Estimates, from a fitted model

Columns: ML-estimated Poisson's ratio; ML-estimated highest phonon frequency ω_max [cm⁻¹]; ML-estimated formation enthalpy [eV per atom]
Sn2Ag | 0.38 135 -0.02
La2As9Rh6W15 | 0.32 299 -0.31
CsLiTe | 0.25 298 -1.23
Tm3InO6 | 0.30 626 -3.45
ScN2 | 0.25 1098 -1.16
Ca3Y2Pd12 | 0.32 243 -0.73
CuTiV | 0.32 313 -0.06
Ba0.92Ni4Sb0.72Sn11.28 | 0.29 206 -0.29
InSbAsP | 0.31 337 -0.12
Li2Ni2Ru2O7 | 0.32 678 -1.48
CdB8H4C4 | 0.24 2817 -0.10
SrFeNiAs2 | 0.29 263 -0.65
Zn4BiAg9Si2O14 | 0.39 905 -1.26
IF | 0.26 415 -0.87
Mn2Cd4SnO4 | 0.33 473 -1.22
RhBrO | 0.26 599 -0.74
In3V2Ti2O | 0.26 426 -0.73
Tm0.98Ho0.02 | 0.23 137 -0.09
Al0.64Si0.16Co6.32W0.88 | 0.30 325 -0.11
Ti4HfC4O0.02N0.98 | 0.18 745 -1.19
Mg3Si2H6O10 [Cc] | 0.26 2948 -2.31
ReTa2 | 0.32 189 -0.30
LaSn4 | 0.33 150 -0.49
Sr2P1.4Bi0.6S5 | 0.27 578 -1.32